Rough figures, taken from calculations and perturbed at random.

For the In₀.₂₅Ga₀.₇₅N/GaN(0001) interface, the approximate r2SCAN electron barrier from GaN into In₀.₂₅Ga₀.₇₅N is -0.6 eV.
For reference, the approximate r2SCAN lowest energy found at a separation of 4.37 Å relative to the nearest-neighbor pair (charge state +1) for O on the N site neighboring Ga on the Al site in wurtzite AlN (#186) is -0.24 eV.
Next is In0.625Al0.375As0.9375Sb0.0625/InAs on InAs(110), where approximate HSE06 + spin-orbit coupling puts the hole barrier from In₀.₆₂₅Al₀.₃₇₅As₀.₉₃₇₅Sb₀.₀₆₂₅ into InAs at about -0.11 eV.
Note that the approximate r2SCAN monovacancy formation energy for Ti migration by the vacancy mechanism in Ta (Im-3m, bcc, on Ta's site, paired with a vacancy of Ta) is 3.06 eV.
Note that the approximate r2SCAN ε(2+/0) − Ev for interstitial F neighboring interstitial C in c-Si (remark: at or just beyond a band edge in HSE06) is about -0.06 eV.
Approximate PBE0 predicts the Ec − ε(-/2-) for a N monovacancy neighboring C on the N site in h-BN (#194) (remark: C_N–v_N(-1) has rearranged away from the named sites; at or just beyond a band edge in HSE06) to be about 0.65 eV.
